Surrogate-model predictions

surrogate r²SCAN+rVV10 gives P4/mmm TlAlF4(001) on P63mc GaN(10-10) a work per unit area to separate the interface into two free surfaces of 0.5 J/m2.
surrogate r²SCAN+rVV10 gives trimolybdenum silicide (100) deposited on ferroelectric orthorhombic hafnium oxide (100) (remark: this method failed a lab check: work of separation) a work per unit area to separate the interface into two free surfaces of 2 J/m2.
surrogate r²SCAN+rVV10 gives tantalum (100) deposited on lithium iodide (100) (remark: this method failed a lab check: work of separation) a work per unit area to separate the interface into two free surfaces of 0.7 J/m2.
surrogate r²SCAN+rVV10 predicts that SrSn (001) deposited on Mo2GaC (10-10) has a work per unit area to separate the interface into two free surfaces of 1.2 J/m2.
surrogate r²SCAN+rVV10 gives BST50 (110) [perovskite (100)] deposited on copper cadmium tin sulfide (001) a work per unit area to separate the interface into two free surfaces of 0.9 J/m2.
surrogate r²SCAN+rVV10 gives Pbcn W2C(010) on P63/mmc RhTe(10-11) a work per unit area to separate the interface into two free surfaces of 3.8 J/m2.
surrogate r²SCAN+rVV10 predicts that cobalt monosilicide (100) deposited on aluminum (100) has a work per unit area to separate the interface into two free surfaces of 2.8 J/m2.
surrogate r²SCAN+rVV10 gives terbium nitride (100) deposited on AgYTe2 (001) a work per unit area to separate the interface into two free surfaces of 0.7 J/m2.
surrogate r²SCAN+rVV10 gives Pd5B2 (201) deposited on Pd2B (010) a work per unit area to separate the interface into two free surfaces of 3.3 J/m2.
surrogate r²SCAN+rVV10 gives tantalum tetratelluride (100) deposited on strontium cyanamide (01-12) (remark: this method failed a lab check: work of separation) a work per unit area to separate the interface into two free surfaces of 0.3 J/m2.
surrogate r²SCAN+rVV10 gives I4/mcm Ta5Ge3(110) on Fm-3m Ag(110) a work per unit area to separate the interface into two free surfaces of 2.5 J/m2.
surrogate r²SCAN+rVV10 predicts that ZrRh3 (110) deposited on sodium (100) has a work per unit area to separate the interface into two free surfaces of 1.7 J/m2.